Surrogate-model predictions

At the ML-predicted r2SCAN+rVV10 level, a film of LaSe(100) on NbGe2(0001) shows a work of separation of 2 J/m². At the ML-predicted r2SCAN+rVV10 level, P41212 Ti5Si4(100) on P-3m1 ZrTe2(0001) shows a work of separation of 1.4 J/m². At the ML-predicted r2SCAN+rVV10 level, a film of Ru7B3(0001) on MgBe2N2(0001) (remark: this method failed a lab check: work of separation) shows a work of separation of 2.5 J/m². According to ML-predicted r2SCAN+rVV10, a film of CdAs2(100) on BaTe3(100) has a work of separation of 0.8 J/m². According to ML-predicted r2SCAN+rVV10, a film of Ni2Ge(101) on hexagonal C(0001) has a work of separation of 0.4 J/m². At the ML-predicted r2SCAN+rVV10 level, a film of PtS2(0001) on ZnFe2O4(111) shows a work of separation of 0.4 J/m². At the ML-predicted r2SCAN+rVV10 level, Fm-3m Ir(100) on P4/nmm ZrSiSe(001) shows a work of separation of 1.9 J/m². According to ML-predicted r2SCAN+rVV10, P6/mmm AlB2(10-11) on R-3m NaInSe2(10-14) (remark: this method failed a lab check: work of separation) has a work of separation of 0.8 J/m².